Estimates for ideal, clean interfaces

We ran surrogate r²SCAN+rVV10 on Fm-3m TaN(100) on Pnnm InS(010) (remark: this method failed a lab check: work of separation) and found that its W_sep is 1.7 J m-2.

When I41/amd Sn(100)/I4/mmm WSi2(110) is calculated with surrogate r²SCAN+rVV10, the W_sep is 1.7 J m-2.

When P63/mmc Mg(0001)/Pm-3m TiTc(110) is calculated with surrogate r²SCAN+rVV10, the W_sep is 2.6 J m-2.

When Pm-3m AuZn(110)/F-43m ZnS(100) is calculated with surrogate r²SCAN+rVV10 (remark: this method failed a lab check: work of separation), the W_sep is 1.1 J m-2.

When I4/mmm Ca4As2O(101) on Fm-3m PbS(100) is calculated with surrogate r²SCAN+rVV10, the W_sep is 1 J m-2.

We ran surrogate r²SCAN+rVV10 on Cmc21 Bi2GeO5(100)/I4mm BaSrTi2O6(100) [perovskite (110)] and found that its W_sep is 1.6 J m-2.

We ran surrogate r²SCAN+rVV10 on P213 CoSi(100) on C2/c LuNbO4(110) (remark: this method failed a lab check: work of separation) and found that its W_sep is 1.1 J m-2.

We ran surrogate r²SCAN+rVV10 on Cmcm TaB(010)/F-43m CdTe(110) (remark: this method failed a lab check: work of separation) and found that its W_sep is 2.2 J m-2.

We ran surrogate r²SCAN+rVV10 on Pm-3m ScAl3(110) on R32 Ni3Se2(01-12) and found that its W_sep is 1.9 J m-2.

We ran surrogate r²SCAN+rVV10 on P42/mnm TiO2(100)/Fm-3m LuN(100) and found that its W_sep is 1 J m-2.

When Pnma YF3(111)/F-43m InSb(110) is calculated with surrogate r²SCAN+rVV10, the W_sep is 0.5 J m-2.

When P4/mmm BaNb4O6(001)/Pnma Pd3B(110) is calculated with surrogate r²SCAN+rVV10, the W_sep is 1.5 J m-2.